Estimates, from a fitted model

# ML-estimated band gap [electron volts]; ML-estimated total thermal conductivity [W/(m K)]; ML-estimated bulk modulus [GPa]; ML-estimated Debye temperature [K]; ML-estimated highest phonon frequency ω_max [cm⁻¹]
Gd4Ir2O11 is 0.95 3.55 140 350 724
Ce0.41Sm0.59O1.9 is 3.12 6.1 176 430 558
Y2Mg2Se2O3 is 3.56 4.14 92 370 568
monoclinic RbHg2Br5 (P21/m, no. 11) is 3.07 0.338 13.8 100 246
P21/m Pb3SI3Br0.69Cl0.31 is 2.12 0.288 21.0 120 234
SrAlCuS3 is 3.08 1.15 59 330 434
Rb1.54Cu0.49Ti7.51O16 is 2.51 2.11 136 520 920
TiFe3Ag3S8 is 0.76 1.04 63 250 388